Estimates, from a fitted model

Columns: ML-estimated forbidden gap [electron volts]; ML-estimated incompressibility [GPa]; ML-estimated Debye temperature [K]
BaLa$_{2}$MnO$_{5}$ (barium lanthanum manganese oxide) (space group P4/mbm, #127) is 2.73, 105, 340
Sb$_{6}$Te$_{17}$Pb$_{6}$ is 0.35, 39.5, 157
SmAsS$_{4}$ (space group I4$_{1}$/acd, #142) is 2.33, 42.3, 256
K$_{3}$Ga$_{3}$Si$_{7}$S$_{20}$ is 3.72, 26.7, 278
CsScS$_{2}$ (cesium scandium sulfide) is 3.18, 49.8, 288
Ga$_{0.68}$In$_{0.32}$As$_{0.5}$Sb$_{0.5}$ is 0.54, 63, 265
In$_{0.6}$C$_{0.4}$N is 2.65, 91, 313
Cs$_{2}$YTa$_{2}$SnF$_{19}$ is 6.57, 17.3, 193
Cd$_{0.2}$In$_{0.5}$Sb$_{0.8}$Te$_{0.5}$ is 0.50, 32.8, 169
Rb3Zr2AsSe11 is 1.63, 21.4, 172
LaP$_{0.94}$Cr$_{0.06}$O$_{4}$ is 4.88, 119, 463
In$_{0.2}$Ga$_{0.8}$As$_{0.26}$P$_{0.74}$ is 2.04, 79, 374
Li$_{2}$Mg$_{2}$V$_{2}$B$_{6}$O$_{17}$ is 3.16, 84, 618
NaCaCO$_{3}$F is 6.78, 59, 443
K2Sb8O3 is 1.20, 26.9, 168
Ca3N1.97P0.03 is 1.57, 80, 467
BaB$_{15}$ (barium boride) (space group Imma, #74) is 1.04, 189, 1071
Zn$_{0.16}$Mg$_{0.84}$Ga$_{2}$O$_{4}$ (zinc magnesium gallium oxide) is 5.25, 187, 603
Nd₃WBr₃O₆ is 3.34, 90, 291
Cs$_{2}$Sn$_{0.97}$In$_{0.04}$I$_{5.96}$ (cesium tin indium iodide) is 1.25, 10.4, 97.7
Sb$_{0.7}$Nb$_{0.3}$AsO$_{4}$ (space group P2$_{1}$/m, #11) is 3.25, 36.9, 312
Sc$_{8}$Sb$_{2}$S$_{15}$ (space group I4$_{1}$cd, #110) is 1.63, 61, 342
LiGa$_{0.24}$In$_{0.76}$Te$_{2}$ (lithium gallium indium telluride) is 1.77, 28.8, 180
TbAl$_{3}$B$_{4}$Te$_{12}$ is 1.13, 28.2, 185
SmAl0.01Fe0.99O3 is 2.11, 182, 481
Ba$_{0.2}$Pb$_{0.8}$Te$_{0.45}$Se$_{0.35}$S$_{0.2}$ is 0.70, 39.1, 169
LaCu0.92Mg0.08SO is 2.99, 91, 337
BaBiSiO is 0.84, 44.6, 186
Sr$_{3}$Bi$_{1.06}$Br$_{0.097}$N$_{0.873}$O$_{0.05}$ is 0.89, 46.6, 249
Tl0.995Cu0.995Zn1.03Sn0.99S4 is 1.56, 51, 251
AgBiHfS$_{4}$ (silver bismuth hafnium sulfide) (space group Imma, #74) is 1.29, 59, 198
BaBr$_{0.9}$Cl$_{0.1}$I is 5.50, 25.8, 158